| Compound | Space group | System | Method | Remark | Result |
|---|---|---|---|---|---|
| ScSb (100) (Fm-3m)/Sr3P2O8 (0001) (R-3m) | - | - | ML-r2SCAN+rVV10 with HSE06 band edges | this method failed a lab check | n-type Schottky barrier height 4.69 eV |
| Li4Ta3NbO12 | R3 | Mn on Ta's site | ML-r2SCAN with HSE06 band edges | further charges may be stable | (0/−1) CTL above the VBM 1.63 eV |
| C31H34Co3O6V3 | P1 | - | ML-r2SCAN+rVV10 | - | estimated Eg 1.70 eV |
| V2O5 | P21 | (100) slab, from the bulk band edges | ML-r²SCAN | - | VBM depth below vacuum 8.71 eV |